These calculated values have been blurred a little, so none is exact.

[approximate r2SCAN meta-GGA] The diffusional activation energy for migration of the Mn_Ta–V_Ta pair in Ta (Im-3m, no. 229, bcc) is about 3.70 eV.
Approximate r2SCAN meta-GGA predicts the mean segregation energy ΔE_seg per point defect for a Σ3 (110) twist boundary in molybdenum with oxygen replacing the host atom at the large-volume site to be about -0.9 eV.
Next is interstitial Br at the Ge/Si(111) interface (1.95×10¹⁴ atoms/cm²) (remark: another sort of site lies lower), where approximate r2SCAN meta-GGA puts the impurity energy at the interface relative to the Ge interior at about 0.0 eV.
Evaluating the vacancy formation energy (E_vf) for Co migration by the vacancy mechanism in Ti (P63/mmc, hcp, on Ti's site, paired with a vacancy of Ti) (remark: The search reached its limit of time before it had tried every likely hop, so a lower path is likelier than usual) with approximate r2SCAN meta-GGA gives 2.11 eV.
For chromium hopping between interstitial positions in C (Fd-3m, no. 227, diamond-cubic, net charge 0) (remark: At the highest saddle the closed shell isn't the lowest electronic state), approximate HSE06 hybrid DFT gives the migration energy (E_m) for three-dimensional transport as 2.7 eV.
Applied to Be replacing Ge or Si at the interface between Ge and the Si(111) substrate (1.95×10¹⁴ atoms/cm²), approximate HSE06 hybrid DFT gives the impurity energy at the interface relative to the Si interior as -1.20 eV.
The short answer is that the approximate r2SCAN+rVV10 with HSE06 band edges electron Schottky barrier for Pm-3m YPd3(100) on P42/mnm MgF2(100) (remark: this method failed a lab check: a barrier's change between two metals on one substrate) is 2.2 eV.
With the approximate r2SCAN meta-GGA functional, the vacancy formation energy (E_vf) for migration of the Si_Au–V_Au pair in Au (Fm-3m, no. 225, fcc) works out to about 0.03 eV.
Note on C on N's site next to Zn on Al's site in wurtzite AlN (P63mc): metastable double donor level (+1/+2) below E_c with approximate HSE06 hybrid DFT is 4.4 eV.
